Approximate values from a learned model for possibly hypothetical materials:

Calculations on PdS(110) on a BeS(110) substrate with ML-r²SCAN+rVV10 with HSE06 band edges yield a conduction offset (film less substrate) of -2.49 eV.

Calculations on Ba$_{2}$ZnN$_{2}$(001) on a tetragonal PbTiO$_{3}$(100) substrate with ML-r²SCAN+rVV10 with HSE06 band edges yield a conduction offset (film less substrate) of -0.41 eV.

With ML-r²SCAN+rVV10 with HSE06 band edges, we obtain for Zn$_{2}$PN$_{3}$(100) on a MgIn$_{2}$S$_{4}$(100) substrate a conduction offset (film less substrate) of 2.11 eV.

With ML-r²SCAN+rVV10 with HSE06 band edges, we obtain for BaNiF$_{6}$(10$\bar{1}$0) on a Ca$_{2}$Ge(001) substrate, fit 3 a conduction offset (film less substrate) of -0.27 eV.